Estimates, from a fitted model

For each compound: ML-estimated band-gap energy [eV]; ML-estimated rigidity modulus [gigapascals]; ML-estimated Debye temperature [kelvin]; ML-estimated highest optical phonon frequency [cm^-1]; ML-estimated volume per atom [Å³]
Li6Ge2O7 5.87 46 594 800 10.22
SrMgSiSe4 3.21 20 241 450 26.3
Tb0.2Ca0.8MnO3 1.49 100 621 710 10.61
Sr3N0.552S0.368O0.06Sb 1.24 31 262 340 29.6
SrGaCuS3 2.61 30 298 360 21.1
Al0.75Ga0.25Sb2O4Cl 3.35 26 292 820 16.67
AsP0.7Ge0.3Ru 0.65 100 457 420 15.83
SrLa2O4 5.01 48 364 550 16.68
Cd0.94Mn0.06Se 1.95 15 180 210 27.7
SrAs2O6 5.09 61 492 750 12.37
Hg7.5As3.25P0.75Cl6 1.93 11 134 390 25.9
tetragonal BaLaO2I [I4/mmm, no. 139] 4.57 23 213 500 25.0
hexagonal B0.8Ga0.2N [P63mc, no. 186] 5.79 210 1174 1200 7.47
K3CsW2O8 5.41 11 200 940 19.48
Cu2Sn0.47Si0.53S3 1.55 30 312 530 18.80
Ca3Ce8Ta2O20 2.61 60 393 680 14.62
CsInCu2S4 1.63 18 231 360 23.9
Cd0.95Bi0.05O 2.59 44 325 390 13.37
Zn0.66Cu0.34O 2.09 46 399 590 10.89
Ga0.97In0.03HO2 4.96 74 594 2100 8.41
Yb0.6VLu0.4O4 3.66 56 417 930 12.94
Ga0.08Al0.92ZnSAs 2.52 38 348 420 21.2
Be3Si6Hg3B4O24 4.87 62 518 1300 10.58
In0.53Ga0.47Bi0.02As0.98 0.64 35 271 250 25.4